Surrogate-model predictions for real and hypothetical materials (not first-principles results):

compound  space group  method  remark  result
GePTe glass (atomic ratio Ge:P:Te = 38:21:41)  -  ML-r²SCAN+rVV10  a learned potential made the glass  gravimetric density 5.0 g/cm3
Ga21In9.5Zn8.2Sn2.5O58.8 glass  -  ML-r²SCAN  a learned potential made the glass  static dielectric constant ε0 13
Ru(0001) deposited on ZrSi(210) (FeB structure)  -  ML-r²SCAN+rVV10  this method failed a lab check  ideal work of separation (W_sep) 4.2 J m⁻²
Tl4GeS4  Cc  ML-r²SCAN+rVV10  -  shear modulus 8 GPa